None of the values below was calculated or measured; each is a machine-learned estimate of what the named method would yield. Some random noise has been added.

Question: For one palladium atom in an interstitial position at the interface between V₃B₂ and Si (100) (remark: an idealized interface), what is the interface segregation energy in ML-predicted r2SCAN? Answer: -2.2 eV.
Modelling a scandium–boron defect pair (Sc_{Ga}–B_{Ga}) in zinc-blende GaSb with ML-predicted HSE06, one finds that the complex binding energy (energy released on pairing) for neutral defects is 0.77 eV.
As for Sr_Ge–Ta_i in zinc-blende Si0.5Ge0.5 (an ordered alloy), the binding energy (> 0 is attractive) for neutral pair from neutral constituents with ML-predicted HSE06 comes out at 2.66 eV.
System: a layer of Pt (001) on a substrate of C54-type TiSi₂ (001) with 13.6 atoms/nm² of boron sandwiched between them (remark: not checked against measurements); functional: ML-predicted r2SCAN; work of separation (relaxed, with the impurity staying on whichever surface gives the lower energy): 1.99 J m⁻².
System: an interface between VGe₂ and SiGe (110) containing an extra carbon atom between lattice sites (remark: an idealized interface); functional: ML-predicted r2SCAN; interfacial dopant segregation energy: -3.17 eV.
Based on ML-predicted r²SCAN+rVV10, the work of separation after relaxation for the interface between Cr (110) and WB (112) containing 1.3e15 atoms/cm² of silicon (remark: this method has passed no lab check, and failed one on pairs that react) is estimated at 2.7 J m⁻².
Applied to an interstitial oxygen atom placed at the VRh₃-on-Si (111) interface (remark: an idealized interface), ML-predicted r2SCAN gives the dopant segregation energy (best interface site relative to the semiconductor interior, negative if the interface is preferred) as -0.3 eV.
ML-predicted r2SCAN predicts the relaxed work of adhesion for TaSi₂ (112̄1) coated with CuZn (110), with an amount of sulfur equivalent to 0.55 ML at the boundary (remark: not checked against measurements) to be 0.7 J m⁻².
The ML-predicted r²SCAN+rVV10 value of the relaxed separation work (lower of the values for leaving the impurity on the film or on the substrate) for the Cr (110)/PbWO₄ (101) boundary decorated with an amount of fluorine equivalent to 1/4 ML (remark: this method failed a lab check: a work of adhesion's change between two substrates) is 0.9 J m⁻².
Note on the interface between Ag (001) and VC (001) containing 2.6 atoms/nm² of sulfur (remark: not checked against measurements): interfacial work of separation (both surfaces relaxed, impurity retained by the one that binds it more strongly) with ML-predicted r2SCAN is about 0.34 J m⁻².
For a system consisting of an interface between Ir₂Si and SiGe (110) containing a single bismuth atom replacing Si (remark: an idealized interface), the ML-predicted r2SCAN interface segregation energy is about -1.12 eV.
Result for α-Ge containing the Fe_i defect attached to a cluster of one Be substituted next to a vacancy, ML-predicted HSE06 level, neutral-interstitial binding energy: about 3.74 eV.
The ML-predicted r²SCAN+rVV10 data give the work of separation (relaxed separated slabs minus the joined interface, per unit area, with the impurity on its preferred side) for the Co (0001)/ThO₂ (111) stack with sulfur at a dose of 1.1e15 cm^-2 between the layers (remark: this method failed a lab check: a work of adhesion's change between two substrates) as about 0.3 J m⁻².
Note on interstitial Pt next to interstitial Sc in ZnTe (F-43m): binding energy of the complex for neutral pair from neutral constituents (positive = bound) with ML-predicted HSE06 is 1.5 eV.
